an ML model of the study of a defect (r²SCAN, against HSE06's band edges, with one trapped carrier's self-interaction removed) predicts that the point defect Na_{Rh} in Sc3RhO6 (R-3) (remark: further charges may be stable) has a ΔH_f of the defect at E_F = E_VBM + E_g/2 in its most favorable growth limit of 0.11 eV.

ML-r²SCAN+rVV10 with HSE06 band edges gives the point defect Te_{S} in HgGe2S4 (I4/m) (in the growth environment that most promotes this defect) (remark: further charges may be stable) a defect formation energy E^f for a mid-gap Fermi level of 0.26 eV.

ML-r²SCAN with HSE06 band edges gives the point defect V_{Ag} in Ca2LaAg5S6 (C2/m) (in the growth environment that most promotes this defect) (remark: further charges may be stable) a defect formation energy E^f for a mid-gap Fermi level of -0.02 eV.

ML-r²SCAN+rVV10 with HSE06 band edges predicts that the point defect V_{Zn} in Zn2Cr2Se5 (P-31m) (in the growth environment that most promotes this defect) (remark: further charges may be stable) has a defect formation energy E^f for a mid-gap Fermi level of 0.14 eV.

ML-r²SCAN with HSE06 band edges predicts that the point defect La_{Mg} in BaCa2MgSi2O8 (P-3) (in the growth environment that most promotes this defect) (remark: further charges may be stable) has a defect formation energy E^f for a mid-gap Fermi level of 0.79 eV.

ML-r²SCAN with HSE06 band edges gives the point defect V_{Se} in GeRhSe (P2_1) (in the growth environment that most promotes this defect) (remark: further charges may be stable) a defect formation energy E^f for a mid-gap Fermi level of 2.04 eV.

an ML model of the study of a defect (r²SCAN, against HSE06's band edges, with one trapped carrier's self-interaction removed) predicts that the point defect Tb_{Er} in Er2Al3N5 (P2/m) (remark: further charges may be stable) has a ΔH_f of the defect at E_F = E_VBM + E_g/2 in its most favorable growth limit of -0.10 eV.

ML-r²SCAN with HSE06 band edges gives the point defect Cl_{O} in SrSnO3 (strontium stannate) (Pnma) (in the growth environment that most promotes this defect) (remark: further charges may be stable) a defect formation energy E^f for a mid-gap Fermi level of 1.49 eV.

ML-r²SCAN with HSE06 band edges gives the point defect V_{O} in pyrochlore manganese pyroantimonate (in the growth environment that most promotes this defect) (remark: further charges may be stable) a defect formation energy E^f for a mid-gap Fermi level of 0.46 eV.

ML-r²SCAN+rVV10 with HSE06 band edges gives the point defect V_{Hg} in Be2Zn3HgSe6 (P-1) (in the growth environment that most promotes this defect) (remark: further charges may be stable) a defect formation energy E^f for a mid-gap Fermi level of 0.72 eV.

ML-r²SCAN with HSE06 band edges predicts that interstitial Se in RbNbSe3 (P212121) (in the growth that favours it most) (remark: further charges may be stable) has a defect formation energy E^f for a mid-gap Fermi level of 0.77 eV.

an ML model of the study of a defect (r²SCAN+rVV10, against HSE06's band edges) gives the point defect Cl_{i} in BaSn2S3 (P2_1/m) (remark: further charges may be stable) a ΔH_f of the defect at E_F = E_VBM + E_g/2 in its most favorable growth limit of 1.63 eV.

ML-r²SCAN with HSE06 band edges gives the point defect V_{Zr} in Rh2ZrS5 (P-1) (in the growth environment that most promotes this defect) (remark: further charges may be stable) a defect formation energy E^f for a mid-gap Fermi level of 2.43 eV.

ML-r²SCAN with HSE06 band edges gives the point defect V_{Cr} in Sr3Cr(CN)3 (P6_3/m) (in the growth environment that most promotes this defect) (remark: further charges may be stable) a defect formation energy E^f for a mid-gap Fermi level of 2.89 eV.

ML-r²SCAN with HSE06 band edges gives N on Re's site in MgReN3 (Cc) (in the growth that favours it most) (remark: further charges may be stable) a defect formation energy E^f for a mid-gap Fermi level of 5.28 eV.

ML-r²SCAN+rVV10 with HSE06 band edges predicts that the point defect Al_{i} in LuAl3Sb4 (P-43m) (in the growth environment that most promotes this defect) (remark: further charges may be stable) has a defect formation energy E^f for a mid-gap Fermi level of 1.79 eV.

an ML model of the study of a defect (r²SCAN, against HSE06's band edges) predicts that interstitial Mg in Na3SbO (P1) (remark: further charges may be stable) has a ΔH_f of the defect at E_F = E_VBM + E_g/2 in its most favorable growth limit of 2.67 eV.

ML-r²SCAN with HSE06 band edges gives the point defect Be_{Mn} in CaSn(MnO3)2 (R-3) (in the growth environment that most promotes this defect) (remark: further charges may be stable) a defect formation energy E^f for a mid-gap Fermi level of 1.36 eV.

an ML model of the study of a defect (r²SCAN, against HSE06's band edges) gives Zn on the B site in NaB3 (P4/mbm, #127) (remark: further charges may be stable) a ΔH_f of the defect at E_F = E_VBM + E_g/2 in its most favorable growth limit of 3.35 eV.

ML-r²SCAN with HSE06 band edges predicts that the point defect S_{As} in ZnGa2SnAs4 (I-42m) (in the growth environment that most promotes this defect) (remark: further charges may be stable) has a defect formation energy E^f for a mid-gap Fermi level of 0.71 eV.

ML-r²SCAN with HSE06 band edges predicts that Ru on Mg's site in Cd4MgS5 (R3m) (in the growth that favours it most) (remark: further charges may be stable) has a defect formation energy E^f for a mid-gap Fermi level of 1.48 eV.

ML-r²SCAN with HSE06 band edges gives the point defect V_{O} in La2Ag2O2TeS (P4mm) (in the growth environment that most promotes this defect) (remark: further charges may be stable) a defect formation energy E^f for a mid-gap Fermi level of 2.42 eV.

ML-r²SCAN with HSE06 band edges predicts that the point defect V_{O} in Sr2Ti4O9F2 (C2/m) (in the growth environment that most promotes this defect) (remark: further charges may be stable) has a defect formation energy E^f for a mid-gap Fermi level of -1.78 eV.

ML-r²SCAN+rVV10 with HSE06 band edges gives the point defect Sm_{Ga} in Sc3GaTe6 (Cmc2_1) (in the growth environment that most promotes this defect) (remark: further charges may be stable) a defect formation energy E^f for a mid-gap Fermi level of 1.49 eV.

an ML model of the study of a defect (r²SCAN+rVV10, against HSE06's band edges, with one trapped carrier's self-interaction removed) predicts that the point defect O_{H} in C26H32N2 (P-1) (remark: further charges may be stable) has a ΔH_f of the defect at E_F = E_VBM + E_g/2 in its most favorable growth limit of 1.60 eV.

an ML model of the study of a defect (r²SCAN, against HSE06's band edges) gives the point defect Cr_{Ge} in MgGeO3 (magnesium metagermanate) (Cmcm) (remark: further charges may be stable) a ΔH_f of the defect at E_F = E_VBM + E_g/2 in its most favorable growth limit of 0.20 eV.

an ML model of the study of a defect (r²SCAN, against HSE06's band edges) gives interstitial Cu in Al4SnO7 (Pmn21) (remark: further charges may be stable) a ΔH_f of the defect at E_F = E_VBM + E_g/2 in its most favorable growth limit of 1.42 eV.

ML-r²SCAN with HSE06 band edges predicts that the point defect In_{i} in In6Ge4O17 (P2/c) (in the growth environment that most promotes this defect) (remark: further charges may be stable) has a defect formation energy E^f for a mid-gap Fermi level of -0.53 eV.

ML-r²SCAN with HSE06 band edges gives V on Cu's site in Cu2Al2Se3S (C2) (in the growth that favours it most) (remark: further charges may be stable) a defect formation energy E^f for a mid-gap Fermi level of 1.67 eV.

ML-r²SCAN with HSE06 band edges predicts that the point defect Co_{Ra} in Ra3Co2O7 (P2/c) (in the growth environment that most promotes this defect) (remark: further charges may be stable) has a defect formation energy E^f for a mid-gap Fermi level of 2.46 eV.

ML-r²SCAN with HSE06 band edges gives the point defect Te_{Cd} in Cu2CdSiSeS3 (Cm) (in the growth environment that most promotes this defect) (remark: further charges may be stable) a defect formation energy E^f for a mid-gap Fermi level of 1.78 eV.

an ML model of the study of a defect (r²SCAN, against HSE06's band edges) gives the point defect Au_{i} in Sr3(BO3)2 (strontium orthoborate) (R-3c) (remark: further charges may be stable) a ΔH_f of the defect at E_F = E_VBM + E_g/2 in its most favorable growth limit of 3.61 eV.